ML-HSE06 + spin-orbit coupling predicts that the In0.1875Al0.625Ga0.1875As/InxAl1−xP (x = 0.5) interface, (001) orientation, at the in-plane lattice constant of GaAs (remark: this method failed a lab check) has a conduction band discontinuity ΔE_c (positive if higher in In0.5Al0.5P) of -0.15 eV.

ML-r2SCAN predicts that Cs6 H21 Pu1 Si3 (Fm-3m) has a G of 8.7 GPa.

ML-r2SCAN predicts that the (001) face of Ca2 Cu1 O8 P2 (C2/m) (from the bulk band edges) has an ionisation energy of 6.68 eV.

ML-HSE06 gives a Zn-for-Ga substitution (ZnGa) in Ga1 N1 (P63mc) (remark: further charges may be stable) an acceptor ionization energy (−/0) of 0.32 eV.

ML-r2SCAN+rVV10 predicts that Cd1 Cs1 Sc1 Se3 (P21/m) has a hole effective mass of 0.93 mₑ.

ML-HSE06 gives F1 O4 P1 Sn1 (C2/c) a predicted band gap E_g of 5.21 eV.

ML-HSE06 + spin-orbit coupling gives the Ge/Si1−xGex (x = 0.4375) interface, (001) orientation, at the in-plane lattice constant of GaAs (remark: this method failed a lab check) a conduction band discontinuity ΔE_c (positive if higher in Si0.5625Ge0.4375) of -0.33 eV.

ML-r2SCAN gives Ag and Pd on each other's sites in PdAg3 (Im-3) (charge: 0) a swap energy ΔE_swap for two nearby atoms of 0.08 eV.

ML-r2SCAN+rVV10 with HSE06 band edges predicts that Ir(001) on SiC(110) (zinc blende structure) has an E_c − E_F at the interface of 0.91 eV.

ML-r2SCAN gives crystalline TaScN2 on top of amorphous HfO2, with 4.5 interfacial O atoms per nm² (remark: a learned potential made the glass) a work of separation W_sep without relaxation of 5.13 J/m2.

ML-r2SCAN gives amorphous Co88Ti12 alloy (remark: a learned potential made the glass; the modulus is about 15% above a fully relaxed glass's) a modulus of elasticity in tension of 156 GPa.

ML-r2SCAN gives amorphous Ca49Zr22Ni16Hf13 alloy (remark: a learned potential made the glass) a per-atom formation energy of 0.11 eV/atom.